CsCuUS3 [Cmcm], (001) surface by ML-r2SCAN meta-GGA => γ_surf 0.5 J/m2
tetragonal PtMg6 [I4/mmm], (114) surface plane by ML-r2SCAN meta-GGA => γ_surf 0.9 J/m2
orthorhombic Nb2Pt3Se8 [Pbam], (010) surface plane by ML-r²SCAN+rVV10 => γ_surf 0.3 J/m2
orthorhombic Sm2In5CuSb2Se8 [Cmcm], (010) surface plane by ML-r²SCAN+rVV10 => γ_surf 0.4 J/m2
trigonal Ni2Cu7 [P-31m], (10-12) surface plane by ML-r2SCAN meta-GGA => γ_surf 1.8 J/m2
rhombohedral Ho2CTe [R-3m], (21-31) surface plane by ML-r²SCAN+rVV10 => γ_surf 1.0 J/m2
monoclinic OsW7S16 [Cm], (010) surface plane by ML-r²SCAN+rVV10 => γ_surf 1.7 J/m2
tetragonal Er3Zn [P4_2/n], (120) surface plane by ML-DFT (PBEsol) => γ_surf 1.2 J/m2
orthorhombic HgAs2I3 [Pnma], (100) surface plane by ML-r²SCAN+rVV10 => γ_surf 0.2 J/m2
Ag2BeGeS4 [I-4], (310) surface by ML-r²SCAN+rVV10 => γ_surf 0.7 J/m2
tetragonal SrGeTe2 [I4_1/amd], (101) surface plane by ML-r²SCAN+rVV10 => γ_surf 0.4 J/m2
Nb10Ta6N [Cmm2], (010) surface by ML-r2SCAN meta-GGA => γ_surf 2.4 J/m2
cubic YRh3 [Pm-3m], (110) surface plane by ML-DFT (PBEsol) => γ_surf 2.1 J/m2
rhombohedral BaCaRhGa [R3m], (11-20) surface plane by ML-r²SCAN+rVV10 => γ_surf 0.7 J/m2
monoclinic SrNbMnGaO6 [P2_1], (001) surface plane by ML-r²SCAN+U => γ_surf 1.2 J/m2
monoclinic PaI4 [C2/m], (11-2) surface plane by ML-r²SCAN+rVV10 => γ_surf 0.2 J/m2